Properties predicted by machine learning for materials that may not exist:

We ran ML-HSE06 hybrid DFT on MoO3 in Im-3 and found that its high-frequency dielectric constant is 7.2. We ran ML-r2SCAN meta-GGA on Cu3In3Ta2S8 in C2 and found that its high-frequency dielectric constant is 6.6. When InMg2NbN4 in Pnma is calculated with ML-r2SCAN meta-GGA, the r2SCAN-calculated ε_inf is 5.3. When La2O(GeN2)2 in P-1 is calculated with ML-r2SCAN meta-GGA, the high-frequency dielectric constant is 5.8. When Na2PrAsSe2S2 in P2_1 is calculated with ML-HSE06 hybrid DFT, the high-frequency dielectric constant is 6.2. When BaLaV2O6 in I-4m2 is calculated with ML-PBEsol+U, the high-frequency dielectric constant is 8. We ran ML-r2SCAN+U+rVV10 and HSE06 on SrBi4Fe4TiO15 in Cm and found that its high-frequency dielectric constant is 5.6. We ran ML-DFT (PBEsol) on LiAlTi2O6 in C2/m and found that its high-frequency dielectric constant is 4.7.